Estimated by a model fitted to DFT

Cu3Al(100) [Pmmn] with a Ti2AlN(0001) [P6_3/mmc] overlayer
functional: estimated r²SCAN+rVV10
work of separation per unit area: 4.29 J m-2

MgWO4(010) [P2/c] with a LuVO4(110) [I4_1/amd] overlayer
functional: estimated r²SCAN+rVV10
work of separation per unit area: 0.55 J m-2